Surrogate-model predictions

* alpha-quartz silicon dioxide, N_i–H_i pair: ML-predicted HSE06 association energy for Fermi level in the middle of the gap (energy released on pairing) 3.53 eV
* β-silicon nitride [P63/m, No. 176], Li_i–Ti_Si pair: estimated HSE06 association energy for (Ti_Si-Li_i)⁻² from Ti_Si⁻¹ + Li_i⁻¹ (energy released on pairing) 0.5 eV